This document contains no calculations or measurements, only machine-learned estimates of what each named method would give. Some random noise has been added.

The ML-estimated DFT (r2SCAN) prediction for the interface segregation energy of one F atom in an interstitial position placed at the Ni5Ga3-on-Si(111) interface (remark: an idealized interface) is -1.57 eV.
System: Hf$_{In}$-V$_{In}$ in monoclinic InGaZnO$_{4}$ (P2/m, an ordered alloy); functional: ML-estimated hybrid DFT (HSE06); E$_{b}$ for neutral pair from neutral constituents (energy cost of separating the pair): 2.61 eV.
Applied to Ru at an interstitial site in the interfacial region of Re/Si(100) (remark: an idealized interface), ML-estimated DFT (r2SCAN) gives the solute segregation energy (energy with the dopant at its preferred interface site less that with it in the semiconductor) as -2.19 eV.
Applied to the Sn_Si substitutional defect where Er3Si5 meets Si(110) (remark: an idealized interface), ML-estimated DFT (r2SCAN) gives the bulk-to-interface segregation energy as -0.6 eV.
The ML-estimated hybrid DFT (HSE06) result for the stepwise interstitial binding energy of a single Se4V defect in diamond-cubic Ge (Fd3̄m) with an interstitial Cr atom attached (remark: all defects neutral) is 1.7 eV.
